Machine-learning estimates, not calculations

| compound | symmetry | case | theory | remark | result |
|---|---|---|---|---|---|
| cubic GaAs | - | complex of the Ga_As substitutional defect and K on the Ga sublattice at nearest-neighbour separation | ML-HSE06 | shallow levels aren't counted | ε(0/-1) − E_V 0.61 eV |
| HfSiO4 | I41/amd | Sn substituting for Si beside Al in place of one Si atom | estimated HSE06 | - | binding energy (positive if they attract) (between neutral defects) 0.09 eV |
| tetragonal SrTiO3 | I4/mcm | Al_Ti-Fe_Ti pair | estimated HSE06 | shallow levels aren't counted | +1/0 level relative to the VBM 0.55 eV |
| monoclinic HfO2 | P21/c | Re on the Hf sublattice and an extra H atom between lattice sites on neighbouring sites | estimated HSE06 | - | energy released by the reaction Re_Hf(+1) + H_i(+1) → Re_Hf–H_i(+2) -0.15 eV |
| monoclinic ZrO2 | - | Ba on Zr moving with a neighbouring V_Zr, q = -6 | ML-estimated r2SCAN | - | migration enthalpy 2.97 eV |
| alpha-quartz SiO2 | P3221 | K_i-O_i complex | ML-estimated HSE06 | - | fixed-charge binding energy (q = +1) 0.35 eV |
| β-Ga2O3 | - | extra, interstitial H atom beside substitutional Nb on the Ga sublattice | surrogate HSE06 | - | binding energy (positive if they attract) (Nb_Ga(+1) + H_i(+1) → Nb_Ga–H_i(+2)) -0.36 eV |
| θ-Al2O3 | - | nearest-neighbor pair of Ga substituting for Al and Cl at an O site | ML-predicted HSE06 | shallow levels aren't counted | +1/-1 transition level relative to the CBM (downward) 0.59 eV |
| bixbyite In2O3 | - | complex of substitutional molybdenum on the indium sublattice and molybdenum replacing an indium atom | ML-HSE06 | - | binding energy for all-neutral constituents -0.67 eV |
| wurtzite GaN | P63mc | Fe on Ga's site next to interstitial vanadium (V, which isn't a vacancy) | ML-estimated HSE06 hybrid DFT | - | E_bind for neutral pair from neutral constituents (positive if bound) 1.85 eV |
| zinc-blende InP | F-43m | Re at an In site beside Ga in place of one P atom | surrogate HSE06 | - | reaction energy gain for Ga_P(0) + Re_In(+1) → Ga_P–Re_In(+1) 1.23 eV |
| SnO | - | interstitially diffusing Co with charge +3, tetragonal | estimated r2SCAN | - | migration barrier 0.95 eV |